Estimates, from a fitted model

For each compound: ML-estimated fundamental band gap [electron-volts]; ML-estimated Debye temperature [K]
Sr5As2.9Si0.1H | 1.1 245
CdBaGeTe4 | 1.3 152
V2SeO7 | 2.4 368
strontium tin silver sulfide SrSnAg2S4 (I-42m) | 1.6 195
Gd2TiCoO6 | 2.0 457
thallium iron bismuth oxide TlFe0.99Bi0.01O3 | 1.7 356
Rb2ZnTe2 | 3.1 142
Ca5FFe3S9 | 1.3 313
KO0.2Se0.8 (I4/mcm) | 1.8 182
Bi2O0.75Se2.25 | 0.53 171
SbBrOF8 | 4.2 180
cesium zinc telluride Cs2Zn3Te4 | 2.7 153
CuNaB5O9 | 3.0 517
KPr0.92Nd0.08S2 | 3.4 276
potassium dysprosium zirconium oxide K2Dy2Zr3O10 | 5.0 497
aluminum gallium phosphide Al0.3Ga0.7P | 2.4 457
Eu2RbPS7 | 1.9 211
Cu2GaP3O11 | 3.0 473
Hg4K6Ge3Te13 | 1.1 132
cesium magnesium arsenide Cs4MgAs2 | 1.1 117
lithium scandium gold oxide LiSc4AuO8 | 2.9 489
VSrNO2 | 1.8 416
AgHg2InTe2.4Se1.6 | 0.31 148
ON4S4Cl2 | 2.7 187
lithium scandium fluoride Li3ScF6 | 9.7 524
silver lead selenide Ag4PbSe3 (P4/ncc) | 0.60 146
cesium rubidium iridium chloride Cs1.97Rb0.03IrCl6 (Fm-3m) | 1.6 124
AgPrOTe | 2.1 220
yttrium telluride Y5Te7 | 1.1 210
CsLuCdSe3 | 2.5 158
TeO | 2.2 221
sodium silver mercury iodide Na0.2Ag1.8HgI4 | 2.3 84.4